This document contains no calculations or measurements, only machine-learned estimates of what each named method would give. Some random noise has been added.

Within the estimated r2SCAN approximation, the segregation energy per dopant atom for Pd at an interstitial site at an interface site in the Hf5Si3/SiGe(110) stack (remark: an idealized interface) takes the value -1.6 eV.
The estimated HSE06 number for the neutral complex binding energy of SiGe (F-43m) containing one Zr atom in place of a host Si atom and the Zr_i defect as nearest neighbours is 1.9 eV.
For Be substituting for Ge at the junction of YPt3 and Ge(111) (remark: an idealized interface), estimated r2SCAN gives the dopant segregation energy as -1.1 eV.
As for a pair of adjacent defects in zinc-blende ZnSe comprising a single Pt interstitial and a single Br atom replacing Se, the neutral-pair binding energy (positive when the pair is more stable than its separate neutral parts) with estimated HSE06 comes out at 0.29 eV.
The binding energy (separated minus paired, all defects neutral) for monolayer MoSe2 containing an extra Zr atom on the monolayer and an extra Ni atom on the monolayer as nearest neighbours, according to estimated HSE06, is 2.3 eV.
Going by estimated r2SCAN, the interfacial work of separation for an interface holding Si at 9.9 atoms per nm² between Rh(111) and LaAlO3(10-14) (rhombohedral perovskite structure) (remark: not checked against measurements) should be 1.4 J/m2.
Modelling a single Si atom replacing Ge at an interface site in the amorphous Ti0.8Zr0.2O2/Ge(001) stack (remark: an idealized interface; a learned potential made the glass) with estimated r2SCAN, one finds that the interface segregation energy (lowest-energy interface site minus semiconductor bulk site) is -1.83 eV.
The entry for one F atom in an interstitial position at the junction of Yb and Ge(110) (remark: an idealized interface) records the estimated r2SCAN minimum segregation energy (interface minus semiconductor interior, at the most favourable site) as -3.6 eV.
Q: What is the estimated HSE06 pairwise binding energy for a pair of adjacent defects in Al2O3 (R-3c) comprising a single La atom replacing Al and a single As atom replacing Al (remark: all defects neutral)? A: about 0.8 eV.
The estimated HSE06 data give the cluster binding energy (isolated neutral vacancy and dopants minus the neutral cluster) for a vacancy whose nearest neighbours include one B and three Be in Si (Fd-3m) as about 5.1 eV.
For Mo(110) on C-ended ζ-Fe2N-type W2C(110) with S at 7.5 atoms per nm² trapped beneath the film (remark: not checked against measurements), estimated r2SCAN gives the relaxed separation energy per unit area as 0.50 J/m².
The short answer is that the estimated HSE06 pair binding strength (energy by which the neutral pair lies below its separate neutral constituents) for an extra Cl atom between lattice sites as a nearest neighbour of an interstitial Zr atom in bulk hexagonal BN is about 4.6 eV.
